Wherever a method is named below, the value is a machine-learned estimate of what it would give, not a calculation or measurement. Some random noise has been added.

According to estimated HSE06, the defect-pair binding energy (all species neutral, positive for attraction) for substitutional Re on the Ge site in the first coordination shell of Au on the Ge sublattice in Ge (Fd-3m) equals 0.3 eV.
This section concerns Al substituting for Si with a single Se atom replacing Si as its nearest neighbour in SiGe, ordered as zinc blende (the real alloy is random), whose complex binding energy (sum of the two neutral formation energies minus that of the neutral pair) in estimated HSE06 is 1.6 eV.
The estimated r2SCAN data give the relaxed work of separation for Au(111) on Ti-ended TiB2(0001) (aluminium diboride structure) with an amount of Mn equivalent to 3/4 ML between them (remark: not checked against measurements) as 3.3 J/m2.
With estimated HSE06, the neutral-pair binding energy for a single F interstitial as a nearest neighbour of W at an interstitial site in zinc-blende ZnTe is 1.3 eV.
